Machine-learning estimates, not calculations

Crystal	Symmetry	System	Method	Binding energy (positive if they attract) (Ge_La(+1) + N_i(+1) → Ge_La–N_i(+2)) [eV]
hexagonal La2O3	P-3m1	N_i defect next to the Ge-on-La substitution	estimated HSE06	0.71